Machine-learning estimates, not calculations

Calculations on a CaS(100) (Fm-3m)/MgSb<sub>2</sub>O<sub>6</sub>(001) (P4<sub>2</sub>/mnm) junction with ML-estimated r2SCAN+rVV10 yield a work of separation of 1.18 J/m².
With ML-estimated r2SCAN+rVV10, we obtain for a Ti<sub>3</sub>AlN(110) (Pm-3m)/SrSe(100) (Fm-3m) junction (remark: this method failed a lab check: work of separation) a work of separation of 1.15 J/m².
With ML-estimated r2SCAN+rVV10, we obtain for a TeO<sub>2</sub>(100) (P4<sub>1</sub>2<sub>1</sub>2)/SnSe(111) (Cmcm) junction a work of separation of 0.36 J/m².
Calculations on R-3m RbNdO2(0001) on Cmcm CaSO4(001) with ML-estimated r2SCAN+rVV10 yield a work of separation of 0.35 J/m².
With ML-estimated r2SCAN+rVV10, we obtain for a NiSi(111) (Pnma)/Sr(0001) (P6<sub>3</sub>/mmc) junction a work of separation of 2.25 J/m².
With ML-estimated r2SCAN+rVV10, we obtain for a Ti(10-11) (P6<sub>3</sub>/mmc)/AgAlSe<sub>2</sub>(110) (I-42d) junction (remark: this method failed a lab check: work of separation) a work of separation of 2.61 J/m².
Calculations on a Ti<sub>3</sub>SiC<sub>2</sub>(0001) (P6<sub>3</sub>/mmc)/LaRh<sub>2</sub>(110) (Fd-3m) junction with ML-estimated r2SCAN+rVV10 yield a work of separation of 4.78 J/m².
Calculations on a ZnS(110) (F-43m)/LaOF(001) (P4/nmm) junction with ML-estimated r2SCAN+rVV10 yield a work of separation of 0.94 J/m².
Calculations on a Ti<sub>2</sub>GaN(0001) (P6<sub>3</sub>/mmc)/BiVO<sub>4</sub>(11-1) (C2/c) junction with ML-estimated r2SCAN+rVV10 (remark: this method failed a lab check: work of separation) yield a work of separation of 3.93 J/m².
Calculations on a V<sub>8</sub>N(100) (P4<sub>2</sub>/mnm)/BaTiO<sub>3</sub>(100) (Amm2) junction with ML-estimated r2SCAN+rVV10 (remark: this method failed a lab check: work of separation) yield a work of separation of 3.31 J/m².
Calculations on I41/amd ThCl4(101) on R-3m NaInSe2(11-20) with ML-estimated r2SCAN+rVV10 yield a work of separation of 0.51 J/m².
Calculations on P63/mmc Tc(10-10) on Pnnm CrB4(101) with ML-estimated r2SCAN+rVV10 yield a work of separation of 4.27 J/m².
Calculations on a HgI<sub>2</sub>(001) (P4<sub>2</sub>/nmc)/AlO<sub>2</sub>H(100) (Pnma) junction with ML-estimated r2SCAN+rVV10 yield a work of separation of 0.27 J/m².
With ML-estimated r2SCAN+rVV10, we obtain for P63/mmc Os(0001) on Pm-3m TmIn3(110) a work of separation of 3.07 J/m².
Calculations on the Ir(001)–N-terminated ε-Fe2N-type Ta<sub>2</sub>N(−12−11) interface with ML-estimated r2SCAN+rVV10 (remark: this method has passed no lab check, and failed one on pairs that react) yield a work of separation of 5.09 J/m².
Calculations on Pnma PtSi(101) on Cmcm ZrSi2(021) with ML-estimated r2SCAN+rVV10 yield a work of separation of 2.87 J/m².
Calculations on a Hf<sub>3</sub>AlN(001) (Cmcm)/SiC(110) (F-43m) junction with ML-estimated r2SCAN+rVV10 (remark: this method failed a lab check: work of separation) yield a work of separation of 3.5 J/m².
Calculations on a TaN(10-11) (P-62m)/ZnGeN<sub>2</sub>(010) (Pna2<sub>1</sub>) junction with ML-estimated r2SCAN+rVV10 (remark: this method failed a lab check: work of separation) yield a work of separation of 2.52 J/m².
Calculations on a Co<sub>2</sub>Si(100) (Pnma)/Bi<sub>2</sub>Ru<sub>2</sub>O<sub>7</sub>(100) (Fd-3m) junction with ML-estimated r2SCAN+rVV10 yield a work of separation of 3.1 J/m².
Calculations on P-3m1 AgScSe2(0001) on P63/mmc WSe2(0001) with ML-estimated r2SCAN+rVV10 yield a work of separation of 0.6 J/m².
With ML-estimated r2SCAN+rVV10, we obtain for a Ni<sub>3</sub>P(110) (I-4)/Ti<sub>3</sub>InN(100) (Pm-3m) junction a work of separation of 3.78 J/m².
With ML-estimated r2SCAN+rVV10, we obtain for Pm-3m Ti3InN(111) on Fm-3m Ag(100) a work of separation of 2.58 J/m².
Calculations on a PdCoO<sub>2</sub>(0001) (R-3m)/Cu<sub>2</sub>GeTe<sub>3</sub>(121) (Imm2) junction with ML-estimated r2SCAN+rVV10 yield a work of separation of 2.95 J/m².
With ML-estimated r2SCAN+rVV10, we obtain for Pm-3m YbHg(100) on I41md NbP(103) a work of separation of 2.59 J/m².